The following values are all machine-learning estimates of the named functional's results, rather than calculations or measurements. Some random noise has been added.

What does estimated r2SCAN give for the interfacial segregation energy of an interstitial Pt atom at the Ge(001) face beneath a layer of ZrGe (FeB type) (remark: an idealized interface)? about -2.57 eV.
For a complex of Nb at a site normally held by Ca and one S atom in place of a host F atom at nearest-neighbour separation in CaF2, the estimated HSE06 neutral-pair binding energy (positive when the pair is more stable than its separate neutral parts) is 6.6 eV.
The estimated HSE06 value of the pair binding energy (neutral charge states, negative if unbound) for Re substituting for Te directly beside the Hf_Te substitutional defect in monolayer MoTe2 is about 1.09 eV.
This section concerns W at an interstitial site with a single Ca atom replacing Si as its nearest neighbour in Si (Fd-3m) (remark: all defects neutral), whose pairwise binding energy in estimated HSE06 is 2.64 eV.
With the estimated HSE06 functional, the pairwise binding energy for a defect pair in zinc-blende GaAs with a single S atom replacing As next to the Ti_Ga substitutional defect (remark: all defects neutral) works out to about 0.3 eV.
For an interstitial Co atom in the interfacial region of VRh3/Si(111) (remark: an idealized interface), the estimated r2SCAN segregation energy per atom (most stable interface position minus a position inside the semiconductor) is -1.8 eV.
In the case of Sn on a host lattice site placed at the Ti5Ge3 (Mn5Si3 type)-on-Ge(001) interface (remark: an idealized interface), the minimum segregation energy (interface minus semiconductor interior, at the most favourable site) from estimated r2SCAN is -0.38 eV.
With exchange and correlation described by estimated r2SCAN, the interfacial segregation energy for Co at an interstitial site in the interfacial region of Mo3P/Si(111) (remark: an idealized interface) is -2.15 eV.
The defect-pair binding energy obtained with estimated HSE06 for Si on the O sublattice in the first coordination shell of one Cu atom in place of a host Zr atom in ZrO2 (P21/c) (remark: all defects neutral) is 5.2 eV.
Within the estimated r2SCAN approximation, the interface segregation energy (lowest-energy interface site minus semiconductor bulk site) for substitutional B at the buried interface of LaSi (FeB type)-covered Ge(001) (remark: an idealized interface) takes the value -0.4 eV.
Estimated HSE06 puts the pairwise binding energy for Re occupying one Ge site and an interstitial F atom side by side in SiGe (remark: all defects neutral) at 1.1 eV.
